Predictions of a model fitted to DFT for possibly hypothetical materials (not calculations):

We ran ML-DD-r2SCANH with spin-orbit coupling on orthorhombic MgNaRbBr$_{4}$ [#62] and found that its predicted band gap is 7.30 eV.